{"formula": "lithium bismuth oxide (Li₃BiO₄)", "sg": "Pnma, No. 62", "case": "(001) face", "xc": "ML-r2SCAN+U", "surface energy [J/m²]": 0.7}
{"formula": "scandium zirconium gold nitride (Sc₂ZrAuN)", "sg": "P4/mmm, No. 123", "case": "(110) face", "xc": "ML-PBEsol", "surface energy [J/m²]": 1.9}
{"formula": "V-Pt-Cu-Zn compound VPt₁₂CuZn₂", "sg": "I4/mmm, No. 139", "case": "(213) face", "xc": "ML-r²SCAN", "surface energy [J/m²]": 1.9}
{"formula": "Te5Al2", "sg": "Ibam", "case": "(121) surface", "xc": "ML-r²SCAN", "surface energy [J/m²]": 0.2}
{"formula": "Ge₃Se₄(111) surface", "sg": "P1̄, No. 2", "xc": "ML-r²SCAN", "surface energy [J/m²]": 0.1}
{"formula": "cadmium zinc telluride (Cd₂ZnTe₃)", "sg": "Imm2, No. 44", "case": "(100) face", "xc": "ML-r²SCAN", "surface energy [J/m²]": 0.3}
{"formula": "tantalum telluride (Ta₃Te₄)", "sg": "Fd3̄m, No. 227", "case": "(111) face", "xc": "ML-r²SCAN", "surface energy [J/m²]": 0.3}
{"formula": "ZrGeTe", "sg": "P4/nmm", "case": "(211) surface", "xc": "ML-r²SCAN", "surface energy [J/m²]": 0.7}